Task: estimate the ML-r2SCAN+rVV10 with HSE06 band edges result for the AlGaAs2(100) [zincblende (110)]/Cu2ZnSiTe4(001) interface.
Answer: VBM of the film relative to the substrate -0.7 eV

Q: What does ML-r2SCAN+rVV10 with HSE06 band edges give for the MgO2H2(0001)/BaGeO3(001) interface?
A: The VBM of the film relative to the substrate is 0.4 eV.